Pd (111) [Fm3̄m]/CuAlTe₂ (001) [I4̄2d]
functional: ML-r2SCAN+rVV10 with HSE06 band edges
remark: this method failed a lab check
n-type SBH: 1.72 eV

NdSe (100) [Fm3̄m]/AgScSe₂ (101̄0) [P3̄m1]
functional: ML-r2SCAN+rVV10 with HSE06 band edges
remark: this method failed a lab check; 4f levels left out
n-type SBH: 0.33 eV

ZrGe₂ (010) [Cmcm]/SrTiO₃ (110) [Pm3̄m]
functional: ML-r2SCAN+rVV10 with HSE06 band edges
remark: this method failed a lab check
n-type SBH: 0.11 eV

NiSi (001) [Pnma]/CuGaO₂ (011̄2) [R3̄m]
functional: ML-r2SCAN+rVV10 with HSE06 band edges
remark: this method failed a lab check
n-type SBH: 0.79 eV